# Neural-network predictions for possibly hypothetical materials (not calculations)

With ML-r²SCAN+rVV10, we obtain for Y₈AlTe₄S₃ (space group R3̄m) a g(EF) of 0.348 per eV per atom. With ML-DFT-r2SCAN, we obtain for SrMnNiGe₂ (space group P3m1) a g(EF) of 0.377 per eV per atom. Calculations on LaIr₄Al (space group P6̄m2) with ML-DFT-r2SCAN yield a g(EF) of 0.665 per eV per atom. Calculations on Cu₅Al₄ (space group P1̄) with ML-DFT-r2SCAN yield a g(EF) of 0.203 per eV per atom. With ML-DFT-r2SCAN, we obtain for Pu2Rh2In (space group P4/mbm) a g(EF) of 1.18 per eV per atom. With ML-DFT-r2SCAN, we obtain for Ta₅Al₆Sn₃Mo₁₀ (space group Imm2) a g(EF) of 0.498 per eV per atom. With ML-DFT-r2SCAN, we obtain for Li₂La₂Ge₃ (space group Cmcm) a g(EF) of 0.168 per eV per atom. With ML-DFT-r2SCAN, we obtain for Ca₇Ag₃ (space group P6₃mc) a g(EF) of 0.80 per eV per atom. Calculations on Ta2VPt (space group Ama2) with ML-DFT-r2SCAN yield a g(EF) of 0.82 per eV per atom. With ML-DFT-r2SCAN, we obtain for BaGe₂ (space group P6/mmm) a g(EF) of 0.528 per eV per atom. Calculations on Al21Fe14Ge3 (space group Imma) with ML-DFT-r2SCAN yield a g(EF) of 0.345 per eV per atom. With ML-DFT-r2SCAN, we obtain for Ta₃Nb₂Zr₃ (space group Immm) a g(EF) of 1.34 per eV per atom. Calculations on Au₂Sb (space group C2/m) with ML-DFT-r2SCAN yield a g(EF) of 0.351 per eV per atom. Calculations on MnPtAuZn (space group P4mm) with ML-DFT-r2SCAN yield a g(EF) of 0.255 per eV per atom. Calculations on Ca₂Ir₅GaGe₂ (space group P4/mbm) with ML-DFT-r2SCAN yield a g(EF) of 0.298 per eV per atom. Calculations on Ba5NaTe6 (space group C2/m) with ML-r²SCAN+rVV10 yield a g(EF) of 0.544 per eV per atom. With ML-DFT-r2SCAN, we obtain for CaCd₂TaO₆ (space group P2₁/c) a g(EF) of 0.372 per eV per atom. Calculations on Co₃Tl₄In₃ (space group Im3̄m) with ML-DFT-r2SCAN yield a g(EF) of 0.452 per eV per atom. With ML-r²SCAN+rVV10, we obtain for Ni₂ZnSe₆ (space group C2/m) a g(EF) of 0.360 per eV per atom. Calculations on V₆Pd₁₁Ru₉Pt₃ (space group C2/m) with ML-DFT-r2SCAN yield a g(EF) of 0.83 per eV per atom. With ML-DFT-r2SCAN, we obtain for Fe₄Co₄Sb₂Au (space group I4̄) a g(EF) of 0.463 per eV per atom. Calculations on Hf₁₀ZrMoC₁₂ (space group C2/m) with ML-DFT-r2SCAN yield a g(EF) of 0.160 per eV per atom. With ML-DFT-r2SCAN, we obtain for Y₉Al₂Zn₉RuAu₆ (space group P6̄2m) a g(EF) of 0.648 per eV per atom. With ML-DFT-r2SCAN, we obtain for Ba₆Pt₃Ag (space group P2₁/m) a g(EF) of 0.540 per eV per atom. Calculations on Zr₄SnC₂Cr (space group P6̄m2) with ML-DFT-r2SCAN yield a g(EF) of 0.383 per eV per atom. Calculations on Mg₇InAg₃Rh₂ (space group Fmmm) with ML-DFT-r2SCAN yield a g(EF) of 0.353 per eV per atom. Calculations on Ca₂PdGa₃ (space group R3̄m) with ML-DFT-r2SCAN yield a g(EF) of 0.396 per eV per atom. With ML-DFT-r2SCAN, we obtain for Ru₃GaB₄ (space group Pmmm) a g(EF) of 0.269 per eV per atom. With ML-DFT-r2SCAN, we obtain for CaSrAl₂ (space group P4/mmm) a g(EF) of 0.486 per eV per atom. With ML-DFT-r2SCAN, we obtain for VSb₂ (space group C2/m) a g(EF) of 0.172 per eV per atom. Calculations on LaYGa5Co4Ag5 (space group P21/c) with ML-DFT-r2SCAN yield a g(EF) of 0.434 per eV per atom. With ML-DFT-r2SCAN, we obtain for Sc5IrPt2 (space group Pbam) a g(EF) of 0.696 per eV per atom.